{"compound": "cation-ordered wurtzite Zn3WN4", "system": "C(N) defect", "method": "ML-HSE06", "remark": "further charges may be stable", "E(0/-) - E_VBM [eV]": 0.95}
{"compound": "Ba2CrSbO6", "space_group": "#225", "system": "C(O) defect", "method": "ML-HSE06", "remark": "further charges may be stable", "E(0/-) - E_VBM [eV]": 2.49}
{"compound": "CaAl2O(BO3)2", "space_group": "R-3c", "system": "Li on Ca's site", "method": "ML-HSE06", "remark": "further charges may be stable", "E(0/-) - E_VBM [eV]": 0.87}
{"compound": "AgGaS2", "space_group": "Pna21", "system": "Ag on Ga's site", "method": "ML-HSE06", "remark": "further charges may be stable", "E(0/-) - E_VBM [eV]": 0.62}
{"compound": "BeSiAsP", "space_group": "#9", "system": "Al(Si) defect", "method": "ML-HSE06", "remark": "further charges may be stable", "E(0/-) - E_VBM [eV]": 0.05}
{"compound": "anticotunnite Li2O", "system": "C(O) defect", "method": "ML-HSE06", "remark": "further charges may be stable", "E(0/-) - E_VBM [eV]": 3.75}
{"compound": "Ca2ZnAs2", "space_group": "#139", "system": "Sn(As) defect", "method": "ML-HSE06", "remark": "further charges may be stable", "E(0/-) - E_VBM [eV]": 0.33}
{"compound": "ordered Sr0.5Ca0.5P", "space_group": "#189", "system": "O(P) defect", "method": "ML-r²SCAN+rVV10 with HSE06 band edges", "remark": "further charges may be stable", "E(0/-) - E_VBM [eV]": 0.22}